Neural-network predictions for possibly hypothetical materials (not calculations):

1. rhombohedral Sr₆BiSc(BO₃)₆ (#148): ML-r²SCAN static k value 14
2. rhombohedral HgCrF₆ (#148): ML-r²SCAN and HSE06 static k value 8